Estimates, from a fitted model

# ML-estimated Young modulus [gigapascals]; ML-estimated bulk modulus K [GPa]
Ti0.5Ta0.5C: 524 293
Sb3Ni7: 153 157
CePt1.1Cu3.9: 119 122
BaYb4Se7: 69 61
InSiAu: 81 94
Sn4TiAl (#180): 118 80
NaSi0.33Ge0.67: 30.0 24.2
Fe5Tm4Ge6: 137 116
Ti0.97In0.03: 119 104
Fe2MnSi0.8Al0.2: 308 205
NiZrAs: 195 150
BiZnBS (#129): 94 77
Ag2Al0.95Se0.05 (P21/c): 98 97
Ti2AlC0.1N0.9: 284 171
Ni3K3Sb4As: 43.6 36.0
AlIr3C2: 247 272
TiHf4CN3.98Al0.02: 424 268
Sc0.76Ta0.24Co2: 179 158
Sc0.075Bi0.49Mn3Sb1.425Te0.01: 70 52
Si1.8Ge0.2N2O: 224 135
Cu0.81Ni0.19: 153 152
Ta2P: 302 231